Approximate values: calculated results with some random noise added.

For the trap depth Ec − Et (+/0) for a Cu–vacancy defect pair (Cu_Zn–Va_Zn) in wurtzite zinc(II) oxide, the approximate HSE value is about 2.00 eV.
[approximate HSE] The trap depth Ec − Et (3+/2+) for a pair made of a substitutional Cl impurity at the C site and a substitutional vanadium impurity at the Si site in 4H-silicon carbide is 3.1 eV.
If you need the trap depth Ec − Et (+/-) for a Ge–vacancy defect pair (Ge_Y–Va_O) in cubic yttria (Ia-3), approximate HSE gives about 1.5 eV.
Approximate HSE predicts the trap depth Ec − Et (2-/3-) for a N–vacancy defect pair (N_P–Va_Ga) in 3C-gallium(III) phosphide (remark: N_P–v_Ga can rearrange into a lower defect) to be about 1.42 eV.
As for a Li–Li defect pair (Li_Zn–Li_Zn) in wurtzite zinc(II) oxide (P63mc), the trap depth Ec − Et (-/2-) with approximate HSE comes out at about 1.70 eV.
Based on approximate HSE, the trap depth Ec − Et (+/0) for a Cl–vacancy defect pair (Cl_Te–Va_Zn) in cubic zinc telluride is estimated at about 2.6 eV.
With exchange and correlation described by approximate HSE, the trap depth Ec − Et (+/-) for a F–Sr defect pair (F_O–Sr_Hf) in o-hafnia (Pca21) (remark: the host may rearrange around F_O–Sr_Hf(+1)) is about 5.50 eV.
According to approximate HSE, the trap depth Ec − Et (3+/+) for a W–H defect pair (W_In–H_i) in bixbyite indium(III) oxide (Ia-3) (remark: at or just beyond a band edge in HSE06) equals -0.30 eV.
Approximate HSE puts the trap depth Ec − Et (0/-) for F on C's site in 4H-SiC (P63mc) at 0.00 eV.
When a substitutional Fe impurity at the Al site (Fe_Al) in corundum (aluminum oxide) is treated with approximate HSE, the trap depth Ec − Et (0/-) is 3.53 eV.
